Estimates for ideal, clean interfaces

Crystal	Functional	Work of interfacial separation [J/m²]
AuZn(100) on Mo<sub>3</sub>Ge(100)	estimated r2SCAN+rVV10	3.48